Machine-learning estimates for materials that may not exist.

Compound & Space group & Method & Hole mass [m_e] \\
\hline
C9H12O3S & P21, No. 4 & ML-r2SCAN+rVV10 & 8.7 \\
O3 Pb1 Zr1 & Imma, No. 74 & ML-DFT-r2SCAN & 0.78 \\
C6H7Br2N & P21/c & ML-r2SCAN+rVV10 & 5.2 \\
Ni1 O4 S1 & Cmcm, No. 63 & ML-r2SCAN+U & 2.68 \\
Mg1 Rb1 Sb1 & P4/nmm, No. 129 & ML-r2SCAN+rVV10 & 0.69 \\
NiSb3O6 & P21/c & ML-r2SCAN+U & 2.90 \\
Cs2RbTlF4 & P2/m & ML-DFT-r2SCAN & 2.66 \\
Cl6 Ga1 Li1 Zr1 & P63/mmc, No. 194 & ML-r2SCAN+rVV10 & 0.98 \\